Estimates, from a fitted model

Table. ML-estimated bulk modulus [GPa].
O7Pb2Sm2 [Fd-3m]: 160
CeNbZn3Sb3As2: 72
YbFeAsO0.9F0.1: 90
NdNb0.04V0.96Ge3: 100
Sr0.03Yb2.97Si5: 80
KNa3(RhO3)2: 74
Dy2SrRh2O7: 170
HScSi3O8: 78